Estimates, from a fitted model

Columns: ML-estimated formation enthalpy [eV per atom]; ML-estimated total thermal conductivity [W m⁻¹ K⁻¹]; ML-estimated melting temperature [K]; ML-estimated polycrystalline bulk modulus [GPa]; ML-estimated atomic volume [Å³]
F6 Ir1 Na2 = -2.3 2.30 861 36 13.23
C1 Cl2 N2 Sm2 = -1.8 2.48 1352 67 19.16
F5 N1 = -0.68 1.50 108 5.7 13.42
Ca1 Fe1 Ge2 O6 = -2.2 3.68 1507 110 12.04
Y-Pb compound Y₄Pb₃ = -0.68 1.22 1673 57 28.9
Bi2Sr3Te2 = -1.3 2.58 1472 35 35.8
O6 Te1 Ti2 = -2.5 2.20 1505 110 12.15
calcium niobium nitride CaNbN₂ = -1.6 18.0 2570 200 12.03